* ML GaTe supported on Cd(10-10): ML-r²SCAN+rVV10 with HSE06 band edges (remark: this method failed a lab check) n-type Schottky barrier height 0.53 eV
* ML BiOCl supported on Al(111): ML-r²SCAN+rVV10 with HSE06 band edges (remark: this method failed a lab check) n-type Schottky barrier height -0.27 eV
* ML α-In2Se3 (octahedral In down) supported on Ti3C2Cl2: ML-r²SCAN+rVV10 with HSE06 band edges (remark: this method failed a lab check) n-type Schottky barrier height -0.19 eV
* ML GaTe supported on ZrC(100): ML-r²SCAN+rVV10 with HSE06 band edges (remark: this method failed a lab check) n-type Schottky barrier height 0.49 eV
* ML MoTe2 supported on Sn(100): ML-r²SCAN+rVV10 with HSE06 band edges (remark: this method failed a lab check) n-type Schottky barrier height 0.56 eV
* ML PtTe2 supported on CuZn(110): ML-r²SCAN+rVV10 with HSE06 band edges (remark: this method failed a lab check) n-type Schottky barrier height 0.75 eV
* monolayer Bi2Se3 on ZrC(100): ML-r²SCAN+rVV10 with HSE06 band edges (remark: this method failed a lab check) n-type Schottky barrier height -0.85 eV
* monolayer PtSe2 on RuAl(110): ML-r²SCAN+rVV10 with HSE06 band edges (remark: this method failed a lab check) n-type Schottky barrier height 1.11 eV
* ML GeS supported on 1T-TaSe2: ML-r²SCAN+rVV10 with HSE06 band edges (remark: this method failed a lab check) n-type Schottky barrier height 1.81 eV
* ML ZrNCl supported on Pb(111): ML-r²SCAN+rVV10 with HSE06 band edges (remark: this method failed a lab check) n-type Schottky barrier height 0.14 eV
* monolayer BiOI on ZrC(100): ML-r²SCAN+rVV10 with HSE06 band edges (remark: this method failed a lab check) n-type Schottky barrier height -0.48 eV
* ML WSSe (Se side down) supported on Al(110): ML-r²SCAN+rVV10 with HSE06 band edges (remark: this method failed a lab check) n-type Schottky barrier height 0.69 eV
* ML SnSe2 supported on Sn(100): ML-r²SCAN+rVV10 with HSE06 band edges (remark: this method failed a lab check) n-type Schottky barrier height 0.06 eV
* ML BiOBr supported on Cd(10-10): ML-r²SCAN+rVV10 with HSE06 band edges (remark: this method failed a lab check) n-type Schottky barrier height -0.39 eV
* monolayer α-In2Se3 (tetrahedral In down) on PdBi2: ML-r²SCAN+rVV10 with HSE06 band edges (remark: this method failed a lab check) n-type Schottky barrier height 0.13 eV
* ML SnSe supported on NiAl(110): ML-r²SCAN+rVV10 with HSE06 band edges (remark: this method failed a lab check) n-type Schottky barrier height 0.80 eV